Estimates, from a fitted model

# ML-estimated band-gap energy [eV]; ML-estimated incompressibility [GPa]; ML-estimated dielectric constant
BiCl0.23SBr0.77 is 1.87 28 46
Ge4PbTe3 is 0.46 37 69
Hg4CdS5 is 1.17 54 18
LiCu1.2K1.8ZrS4 is 1.97 40 13
CsGe2P3 is 1.34 31 12
Tl0.01Rb0.99LaGeS4 is 3.38 24 11
Sr2V3AgO10 is 2.26 76 12
CuK4Sb2I12 is 1.42 13 13
LiN0.97Br0.03O3 is 4.23 35 6.8
RbCdRh3O6 is 1.52 140 12
Pb0.85Ni0.15Se is 0.52 45 73
Sn0.27Pb0.73Se is 0.07 51 290
NaCd0.2Ni0.8B3O6 is 3.68 90 6.7
Bi0.7Sb1.3S3 is 1.42 32 80
W2Mn3SO10 is 2.90 90 12
In6.08Bi19.92S38 is 1.15 42 62
Ti0.94Cu0.06O2 is 3.08 200 52
Rb2SnBr5.2I0.8 is 2.18 12 8
cubic TlAgCs2Cl6 is 2.13 26 9
HfS1.84O0.16 is 2.00 43 22
Nd5Si3N9 is 2.99 140 21
Zn3Yb2I2O5 is 3.17 64 12
LaRbGeS4 is 3.44 24 11
HgMg2Pr2BaO7 is 3.48 110 19
CeLiCs2Cl6 elpasolite is 3.90 22 7.6
PdK4Sb2S8 is 1.62 22 10
HoB3La4O12 is 5.95 130 15
Ga0.73In0.27P is 2.20 80 11
Ca2.63Ce1.37Bi3 is 0.26 44 22
ZnLaCsSe3 is 2.82 22 11
In1.98Mo0.02O3 is 3.15 180 11
Hg3MnSbS2I7 is 2.02 18 15